CoSi2(111) [Fm-3m] deposited on Ba4Sb2O(001) [I4/mmm]; ML-r2SCAN+rVV10 with HSE06 band edges (remark: this method failed a lab check); barrier height Φ_Bn: 0.49 eV
Im-3m Fe(110) on Fm-3m MgSe(100); ML-r2SCAN+rVV10 with HSE06 band edges (remark: this method failed a lab check); barrier height Φ_Bn: 0.02 eV
Hf(10-11) [P6_3/mmc] deposited on SrZrO3(001) [Pnma]; ML-r2SCAN+rVV10 with HSE06 band edges (remark: this method failed a lab check); barrier height Φ_Bn: 0.55 eV
FeCo(110) [Pm-3m] deposited on SrO(100) [Fm-3m]; ML-r2SCAN+rVV10 with HSE06 band edges (remark: this method failed a lab check); barrier height Φ_Bn: 1.91 eV
Pnma PtSi(100) on P63/mmc MnTe(0001), fit 3; ML-r2SCAN+rVV10 with HSE06 band edges (remark: this method failed a lab check); barrier height Φ_Bn: 1.07 eV
ZrSi2(010) [Cmcm] deposited on CaGa2As2(11-20) [R-3m]; ML-r2SCAN+rVV10 with HSE06 band edges (remark: this method failed a lab check); barrier height Φ_Bn: 0.80 eV
LaPt2(111) [Fd-3m] deposited on CaUO4(01-12) [R-3m]; ML-r2SCAN+rVV10 with HSE06 band edges (remark: this method failed a lab check); barrier height Φ_Bn: 0.52 eV
Pnnm CuSe2(010) on P-3m1 MgBr2(0001); ML-r2SCAN+rVV10 with HSE06 band edges (remark: this method failed a lab check); barrier height Φ_Bn: 2.66 eV